# Properties predicted by machine learning for possibly hypothetical materials (not first-principles results)

We ran an ML model of a dielectric-dependent hybrid+SOC on β-Ga₂O₃/β-Ga₀.₅Al₁.₅O₃, coherently strained to (001)-oriented β-In₀.₅Ga₁.₅O₃ (remark: this method failed a lab check) and found that its valence-band offset (first layer minus the second layer) is 0.30 eV.
When SrTi₀.₇₅Sn₀.₂₅O₃/LaScO₃, coherently strained to (001)-oriented CaHf₀.₇₅Ti₀.₂₅O₃ is calculated with an ML model of a dielectric-dependent hybrid+SOC (remark: this method failed a lab check), the valence-band offset (first layer minus the second layer) is -0.06 eV.
When β-Ga₁.₅In₀.₅O₃/β-Al₀.₇₅In₀.₅Ga₀.₇₅O₃, coherently strained to (010)-oriented β-Al₀.₂₅In₀.₂₅Ga₁.₅O₃ is calculated with an ML model of a dielectric-dependent hybrid+SOC (remark: this method failed a lab check), the valence-band offset (first layer minus the second layer) is 0.00 eV.
We ran an ML model of a dielectric-dependent hybrid+SOC on YLu₀.₇₅Al₀.₂₅O₃/SrTiO₃, coherently strained to (001)-oriented Sr₀.₅Ca₀.₅TiO₃ (remark: this method failed a lab check) and found that its valence-band offset (first layer minus the second layer) is 0.24 eV.
We ran an ML model of a dielectric-dependent hybrid+SOC on BaGeO₃/YScO₃, coherently strained to (001)-oriented LaInO₃ (remark: this method failed a lab check) and found that its valence-band offset (first layer minus the second layer) is 0.11 eV.
We ran an ML model of a dielectric-dependent hybrid+SOC on Ba0.5Pb0.5Zr0.25Hf0.75O3/Ba0.5Sr0.5TiO3 on SrTiO3(001) (remark: this method failed a lab check) and found that its valence-band offset (first layer minus the second layer) is 0.35 eV.
We ran an ML model of a dielectric-dependent hybrid+SOC on PbGe₀.₂₅Hf₀.₇₅O₃/La₀.₅Y₀.₅Al₀.₂₅Sc₀.₇₅O₃, coherently strained to (001)-oriented Ba₀.₅Sr₀.₅ZrO₃ (remark: this method failed a lab check) and found that its valence-band offset (first layer minus the second layer) is 0.65 eV.
When Pb₀.₅Ba₀.₅TiO₃/BaTiO₃, coherently strained to (001)-oriented KTa₀.₅Nb₀.₅O₃ is calculated with an ML model of a dielectric-dependent hybrid+SOC (remark: this method failed a lab check), the valence-band offset (first layer minus the second layer) is 0.58 eV.
We ran an ML model of a dielectric-dependent hybrid+SOC on LaScO₃/BaTi₀.₇₅Hf₀.₂₅O₃, coherently strained to (001)-oriented BaHf₀.₂₅Ti₀.₇₅O₃ (remark: this method failed a lab check) and found that its valence-band offset (first layer minus the second layer) is -0.08 eV.
We ran an ML model of a dielectric-dependent hybrid+SOC on PbGe₀.₇₅Zr₀.₂₅O₃/NaSbO₃, coherently strained to (001)-oriented SrTiO₃ (remark: this method failed a lab check) and found that its valence-band offset (first layer minus the second layer) is 1.58 eV.
We ran an ML model of a dielectric-dependent hybrid+SOC on SrHfO₃/AgNbO₃, coherently strained to (001)-oriented SrSnO₃ (remark: this method failed a lab check) and found that its valence-band offset (first layer minus the second layer) is -1.26 eV.
When β-Ga₂O₃/β-Al₀.₇₅In₀.₅Ga₀.₇₅O₃, coherently strained to (2̄01)-oriented β-Al₂S₃ is calculated with an ML model of a dielectric-dependent hybrid+SOC (remark: this method failed a lab check), the valence-band offset (first layer minus the second layer) is -0.34 eV.
We ran an ML model of a dielectric-dependent hybrid+SOC on β-Ga₂O₃/β-Ga₀.₅Al₁.₅O₃, coherently strained to (2̄01)-oriented β-In₀.₂₅Ga₁.₇₅O₃ (remark: this method failed a lab check) and found that its valence-band offset (first layer minus the second layer) is 0.33 eV.
When KTa0.5Sb0.5O3/PbHfO3 on La0.5Bi0.5Al0.25Sc0.75O3(001) is calculated with an ML model of a dielectric-dependent hybrid+SOC (remark: this method failed a lab check), the valence-band offset (first layer minus the second layer) is -1.38 eV.
We ran an ML model of a dielectric-dependent hybrid+SOC on β-Al1.25Ga0.75O3/β-Al0.5In0.5GaO3 on β-Al0.5Ga1.5O3(−201) (remark: this method failed a lab check) and found that its valence-band offset (first layer minus the second layer) is -0.73 eV.
When Ba0.5Sr0.5Hf0.25Ti0.75O3/PbHfO3 on PrScO3(001) is calculated with an ML model of a dielectric-dependent hybrid+SOC (remark: this method failed a lab check), the valence-band offset (first layer minus the second layer) is -0.68 eV.
We ran an ML model of a dielectric-dependent hybrid+SOC on CaSnO3/KNb0.25Sb0.75O3 on SrHfO3(001) (remark: this method failed a lab check) and found that its valence-band offset (first layer minus the second layer) is -0.46 eV.
We ran an ML model of a dielectric-dependent hybrid+SOC on β-AlGa₀.₇₅In₀.₂₅O₃/β-Al₁.₅In₀.₂₅Ga₀.₂₅O₃, coherently strained to (010)-oriented β-Al₀.₅Ga₁.₅O₃ (remark: this method failed a lab check) and found that its valence-band offset (first layer minus the second layer) is 0.12 eV.
When LaLu₀.₂₅Al₀.₇₅O₃/SrSnO₃, coherently strained to (001)-oriented Ca₀.₅Pb₀.₅SnO₃ is calculated with an ML model of a dielectric-dependent hybrid+SOC (remark: this method failed a lab check), the valence-band offset (first layer minus the second layer) is 0.89 eV.
When PbGe₀.₇₅Hf₀.₂₅O₃/Sr₀.₅Ba₀.₅ZrO₃, coherently strained to (001)-oriented Sr₀.₅Pb₀.₅Zr₀.₇₅Ge₀.₂₅O₃ is calculated with an ML model of a dielectric-dependent hybrid+SOC (remark: this method failed a lab check), the valence-band offset (first layer minus the second layer) is 1.12 eV.
We ran an ML model of a dielectric-dependent hybrid+SOC on PbTi₀.₂₅Hf₀.₇₅O₃/Ca₀.₅Pb₀.₅Sn₀.₅Ti₀.₅O₃, coherently strained to (001)-oriented LaScO₃ (remark: this method failed a lab check) and found that its valence-band offset (first layer minus the second layer) is -0.10 eV.
When SrGeO₃/LaScO₃, coherently strained to (001)-oriented SrHfO₃ is calculated with an ML model of a dielectric-dependent hybrid+SOC (remark: this method failed a lab check), the valence-band offset (first layer minus the second layer) is 0.28 eV.
We ran an ML model of a dielectric-dependent hybrid+SOC on BaSnO₃/La₀.₅Bi₀.₅In₀.₅Y₀.₅O₃, coherently strained to (001)-oriented Sr₀.₅Pb₀.₅SnO₃ (remark: this method failed a lab check) and found that its valence-band offset (first layer minus the second layer) is -1.44 eV.
We ran an ML model of a dielectric-dependent hybrid+SOC on β-Ga₁.₅In₀.₅O₃/β-Ga₁.₇₅Al₀.₂₅O₃, coherently strained to (2̄01)-oriented β-Ga₂O₃ (remark: this method failed a lab check) and found that its valence-band offset (first layer minus the second layer) is 0.33 eV.
We ran an ML model of a dielectric-dependent hybrid+SOC on β-Ga₁.₂₅Al₀.₇₅O₃/β-Ga₀.₇₅Al₁.₂₅O₃, coherently strained to (001)-oriented β-Al₀.₅In₀.₂₅Ga₁.₂₅O₃ (remark: this method failed a lab check) and found that its valence-band offset (first layer minus the second layer) is 0.15 eV.
We ran an ML model of a dielectric-dependent hybrid+SOC on SrTi₀.₇₅Sn₀.₂₅O₃/KSb₀.₅Ta₀.₅O₃, coherently strained to (001)-oriented SrTiO₃ (remark: this method failed a lab check) and found that its valence-band offset (first layer minus the second layer) is 0.66 eV.
When La0.5Y0.5ScO3/NaSbO3 on SrSnO3(001) is calculated with an ML model of a dielectric-dependent hybrid+SOC (remark: this method failed a lab check), the valence-band offset (first layer minus the second layer) is 0.46 eV.
When LaLuO3/SrSnO3 on SrHfO3(001) is calculated with an ML model of a dielectric-dependent hybrid+SOC (remark: this method failed a lab check), the valence-band offset (first layer minus the second layer) is 1.01 eV.
When β-Al₀.₂₅In₀.₂₅Ga₁.₅O₃/β-In₀.₅Al₀.₅GaO₃, coherently strained to (001)-oriented β-AlGaO₃ is calculated with an ML model of a dielectric-dependent hybrid+SOC (remark: this method failed a lab check), the valence-band offset (first layer minus the second layer) is -0.24 eV.
When β-AlGa₀.₇₅In₀.₂₅O₃/β-Al₀.₇₅In₀.₅Ga₀.₇₅O₃, coherently strained to (001)-oriented β-Al₀.₇₅In₀.₅Ga₀.₇₅O₃ is calculated with an ML model of a dielectric-dependent hybrid+SOC (remark: this method failed a lab check), the valence-band offset (first layer minus the second layer) is -0.16 eV.
When KNbO₃/La₀.₅Y₀.₅Ga₀.₅Sc₀.₅O₃, coherently strained to (001)-oriented KTaO₃ is calculated with an ML model of a dielectric-dependent hybrid+SOC (remark: this method failed a lab check), the valence-band offset (first layer minus the second layer) is 0.18 eV.
We ran an ML model of a dielectric-dependent hybrid+SOC on SrGeO₃/LaSc₀.₅Al₀.₅O₃, coherently strained to (001)-oriented SrTiO₃ (remark: this method failed a lab check) and found that its valence-band offset (first layer minus the second layer) is 0.05 eV.